Calculated results with some random noise added

approximate r²SCAN run on corundum aluminium oxide, nitrogen–vacancy pair moving on the oxygen sublattice, -1 charge state (remark: At the highest saddle the closed shell isn't the lowest electronic state) finished: barrier to long-range migration in three dimensions = 5.24 eV
approximate r²SCAN run on 4H-carborundum, Fᵢ migration, +1 charge state finished: migration energy in the (0 0 1) plane = 1.27 eV
approximate r²SCAN run on zircon-type hafnium orthosilicate, Kᵢ migration, +1 charge state finished: migration barrier along [0 0 1] = 0.04 eV